Estimates for ideal, clean interfaces

[estimated r2SCAN+rVV10] Pa-3 ZnSe2(100) on P4/nmm AgLaOS(001): work of separation W_sep = 0.81 J m-2
[estimated r2SCAN+rVV10] Im-3m Cr(100) on P63/mmc Sr(0001): work of separation W_sep = 1.44 J m-2